formula & symmetry & system & method & result \\
\hline
Ba$_3$PtAl$_{10}$O$_{20}$ & No. 12 & - & ML-DFT (r2SCAN) & below-bandgap Fresnel reflectance 0.08 \\
BaSrNi$_2$O$_5$ & No. 148 & at 300 K & ML-r2SCAN+U & lattice component of thermal diffusivity 1.3 mm²/s \\
YbInSi$_2$NiGe & No. 129 & - & ML-DFT (r2SCAN) & minimum plasma frequency 2.8 eV \\
AlPtGa$_4$ & No. 63 & - & ML-DFT (r2SCAN) & largest principal plasma frequency 6.2 eV \\
Y$_2$C$_3$(110) (I-43d)/ZnGeN$_2$(010) (Pna2$_1$) interface & - & - & ML-r2SCAN+rVV10 & dipole potential step across the interface -1.9 eV \\
Y$_2$CaWO$_6$ & No. 1 & - & ML-r2SCAN+U & transverse elastic wave velocity v$_t$ 3.1 km s⁻¹ \\
Ge(IO$_3$)$_4$ & No. 2 & - & ML-r2SCAN + SOC & energy separation of the spin-split conduction bands 0 meV \\
Pd$_8$GaTe$_2$ & No. 12 & - & ML-DFT (r2SCAN) & hyperbolic bandwidth 0.00 eV \\
Y3Rh2Cu & P-3m1 & - & ML-DFT (r2SCAN) & Im ε$_{inter}$ at ħω = 0.5 eV 70 \\
Y$_4$CdSe$_2$S & No. 167 & - & ML-DFT (r2SCAN) & DOS at the Fermi level 0.48 per eV per atom \\
C$_9$H$_8$MnO$_6$ & No. 4 & - & ML-DFT (r2SCAN) & cohesive energy 5.1 eV per atom \\
ordered Hf$_{0.2}$Zr$_{0.8}$ & No. 74 & - & ML-DFT (r2SCAN) & Im ε$_{inter}$ at ħω = 1.5 eV 29 \\
C15H16N2O3 & P-1 & - & ML-hybrid DFT (HSE06) & estimated lowest direct bandgap 3.4 eV \\
Ag$_2$LiGe$_2$ & No. 127 & - & ML-DFT (r2SCAN) & Im ε$_{inter}$ at ħω = 1 eV 29 \\
Ag$_7$Zn & No. 225 & - & ML-DFT (r2SCAN) & reflectance (λ = 550 nm) 92 % \\
C$_{16}$H$_{12}$N$_2$O$_3$ & No. 2 & - & ML-r2SCAN+rVV10 shifted to the HSE06 gap & photon energy hν at the 1 per micron onset of direct absorption 3.3 eV \\